Surrogate-model predictions

crystal; case; method; remark; +1/-1 ionization level above the VBM [eV]
sphalerite-type CdTe; C on Te's site next to interstitial H; estimated HSE06; shallow levels aren't counted; 0.21